Values estimated by a neural network for possibly hypothetical materials.

glassy Y₀.₄₉Si₀.₃₄Al₀.₁Ti₀.₀₇O₁.₇₀₅ was studied in ML-DFT-r2SCAN (remark: a learned potential made the glass), where its estimated gap with tail states equals 3.65 eV. Sr8Mo4Pd7Au21 (Pm-3m) was studied in ML-DFT-r2SCAN, where its estimated energy band gap equals 0.00 eV. amorphous La48N47Al5 oxide was studied in ML-DFT-r2SCAN (remark: a learned potential made the glass), where its dielectric constant κ (static) equals 15.7. cubic Ti₄Ta₄Si (Pm-3m) was studied in ML-DFT-r2SCAN, where its bulk modulus B equals 154 GPa. triclinic ZnCdBa₂O₂Se₂ (P-1) was studied in ML-DFT-r2SCAN, where its estimated energy band gap equals 2.40 eV. Within ML-r2SCAN+D3, glassy S₆₄Se₂₀Si₁₆ (remark: a learned potential made the glass) is found to have a ΔEf of -0.22 eV atom⁻¹. Within an ML model of the study of a defect (r2SCAN, against HSE06's band edges), substitutional nickel on the magnesium site (Ni_Mg) in α-Mg₂GeO₄ (remark: further charges may be stable) is found to have a defect formation energy for a midgap Fermi level, minimized over the allowed atomic chemical potentials of 0.09 eV. Within ML-r2SCAN+rVV10, the hexagonal RhCsTe₂(10-10) surface (P6₃/mmc) is found to have an E_surf of 0.48 J/m^2. monoclinic Ga₂TlLi₃O₆ (Pc) was studied in ML-r2SCAN+rVV10 (remark: without LO-TO splitting), where its highest-frequency Γ mode without LO–TO splitting equals 695 1/cm. the cubic FeRuSc₃(210) surface (Pm-3m) was studied in ML-DFT-r2SCAN, where its E_surf equals 1.43 J/m^2. a film of VB₂ on AlSb(001) was studied in ML-DFT-r2SCAN, where its specific interfacial energy equals 1.61 J/m^2. The (111) surface of La6In5Ge (Cmmm) was studied in ML-DFT-PBEsol, where its WF equals 3.24 eV. orthorhombic ZnBaOSe (Cmcm) was studied in ML-r2SCAN+rVV10, where its electron effective mass m* equals 0.31 m₀. Within ML-DFT-r2SCAN, the crystalline In₃Hf/a-ZrO₂ interface (remark: a learned potential made the glass; this method failed a lab check) is found to have a Φm,eff of 3.76 eV. Within an ML model of the study of a defect (r2SCAN, against HSE06's band edges), interstitial hydrogen (Hᵢ) in monoclinic AlInO₃ (C2/m) (remark: further charges may be stable) is found to have a defect formation energy for a midgap Fermi level, minimized over the allowed atomic chemical potentials of 0.09 eV. Within ML-DFT-r2SCAN, triclinic BiK₃O₄ (P-1) is found to have a bulk modulus B of 37.5 GPa. Within ML-r2SCAN+rVV10, triclinic Se₁₃Br₂₁ClO₄ (P-1) is found to have an estimated energy band gap of 1.55 eV. tetragonal GaRhY₂Ge₄ (P4/mmm) was studied in ML-DFT-r2SCAN, where its formation energy from the elements equals -0.66 eV atom⁻¹. Within ML-r2SCAN with HSE06 band edges, Lu3Si5 on Ga2AsP(110) (remark: this method failed a lab check) is found to have an n-type SBH of 0.99 eV. Within ML-r2SCAN+rVV10, double-layer NiAsSe (remark: this method failed a lab check) is found to have a work of adhesion of 0.485 J/m^2. Within ML-DFT-r2SCAN, the rhombohedral Ni₃Ge₂S₂(0001) surface (R-3m) is found to have a WF of 5.07 eV. Within ML-DFT-r2SCAN, the tetragonal ZnCo₂Zr(114) surface (P4/mmm) is found to have an E_surf of 2.03 J/m^2. Within ML-HSE06 on a learned potential's paths, migration of the lanthanum vacancy in orthorhombic La₂Te₃ (Fddd) (ion charge: 3, path: the easiest) is found to have an activation energy for migration of 1.21 eV. Within ML-DFT-r2SCAN, crystalline MoPbN2 on amorphous Al2O3 (remark: a learned potential made the glass; this method failed a lab check) is found to have a Φm,eff of 4.04 eV. orthorhombic Nb₆I₁₃F (Aea2) was studied in ML-r2SCAN+rVV10, where its bulk modulus B equals 15.8 GPa. Within ML-DFT-r2SCAN, the amorphous SiO₂/HfO₂ interface modified by an oxide layer of 50 at.% P and 50 at.% Sc on a cation basis (remark: a learned potential made the glass; this method failed a lab check; the HfO2 is largely crystalline) is found to have a threshold voltage shift of -0.279 V. Fe in Cu at 850 K was studied in ML-DFT-r2SCAN, where its grain boundary segregation free energy equals -0.15 eV. monoclinic UTiNiO₆ (P2₁/c) was studied in ML-DFT-r2SCAN, where its estimated energy band gap equals 1.40 eV. Migration of the nickel vacancy in trigonal Ni₅SrSi₃ (P3m1) (path: the easiest) was studied in ML-r2SCAN on a learned potential's paths, where its activation energy for migration equals 1.21 eV. monoclinic Sn₂Zr₂Na₃Te₄S₄ (C2/m) was studied in ML-r2SCAN+rVV10, where its bulk modulus B equals 34.2 GPa. tetragonal RuAlSbO₆ (P4₂nm) was studied in ML-DFT-HSE06, where its estimated energy band gap equals 2.39 eV. rhombohedral CaH₃₀C₂₅N₄O₁₂ (R3) was studied in ML-r2SCAN+rVV10, where its mh* equals 14.0 m₀.